Neural-network predictions for real and hypothetical materials (not calculations)

Crystal  Symmetry  Functional  Elastic tensor component C33 [GPa]
GeIrSe4  C2/m  ML-r2SCAN+rVV10  139
F6HfSn  No. 163  ML-r2SCAN  41
Ba3Rh7V2  No. 166  ML-r2SCAN  171
ErI3 (erbium(III) iodide)  No. 162  ML-r2SCAN+rVV10  18
As2C3Te6  No. 160  ML-r2SCAN+rVV10  31
Au2Ga6Ti3Zn  No. 164  ML-r2SCAN+rVV10  202
Cr3MgO8  No. 8  ML-PBEsol+U  157
CrGa2MnRh4  No. 123  ML-r2SCAN  288